Machine-learning estimates, not calculations

At the surrogate r²SCAN+rVV10 level, I4/mcm V5Si3(110) on Fm-3m Th(111) shows a work of separation of 3.28 J/m². At the surrogate r²SCAN+rVV10 level, hexagonal Be(0001) on face-centered cubic Ac(110) shows a work of separation of 2.02 J/m². According to surrogate r²SCAN+rVV10, cubic ScAl3(110) on orthorhombic Sb2Se3(101) (remark: this method failed a lab check: work of separation) has a work of separation of 1.67 J/m². At the surrogate r²SCAN+rVV10 level, Fm-3m Au(100) on Fm-3m CaTe(100) (remark: this method failed a lab check: work of separation) shows a work of separation of 1.05 J/m². At the surrogate r²SCAN+rVV10 level, trigonal PtSe2(0001) on antifluorite Na2O(111) (remark: this method failed a lab check: work of separation) shows a work of separation of 0.53 J/m². At the surrogate r²SCAN+rVV10 level, cubic Mo3Ga(110) on monoclinic HfS3(001) (remark: this method failed a lab check: work of separation) shows a work of separation of 2.82 J/m². At the surrogate r²SCAN+rVV10 level, P-31m Ta2N(10-10) on P63/mmc Re(0001) shows a work of separation of 4.79 J/m². At the surrogate r²SCAN+rVV10 level, cubic LaAlO3(110) on bixbyite Ho2O3(110) shows a work of separation of 1.89 J/m². According to surrogate r²SCAN+rVV10, body-centered cubic Na(110) on NaCl-type NaI(110) (remark: this method failed a lab check: work of separation) has a work of separation of 0.23 J/m². According to surrogate r²SCAN+rVV10, wurtzite CuI(10-10) on trigonal AgScSe2(10-14) has a work of separation of 0.31 J/m². At the surrogate r²SCAN+rVV10 level, orthorhombic Hf3AlN(021) on CaFe2O4-type SrY2O4(001) (remark: this method failed a lab check: work of separation) shows a work of separation of 2.13 J/m². According to surrogate r²SCAN+rVV10, orthorhombic NiSi(001) on orthorhombic CuSe2(001) has a work of separation of 1.62 J/m². At the surrogate r²SCAN+rVV10 level, tetragonal Cr5B3(112) on body-centered cubic V(100) shows a work of separation of 5.6 J/m². At the surrogate r²SCAN+rVV10 level, a Cr(110) coating on Si-terminated La2SiO5(010) (remark: this method failed a lab check: a work of adhesion's change between two substrates) shows a work of separation of 1.16 J/m². At the surrogate r²SCAN+rVV10 level, orthorhombic Ni2Si(100) on CsCl-type YAg(110) shows a work of separation of 3.35 J/m². According to surrogate r²SCAN+rVV10, P6/mmm VB2(10-12) on Fm-3m InTe(110) has a work of separation of 2.13 J/m².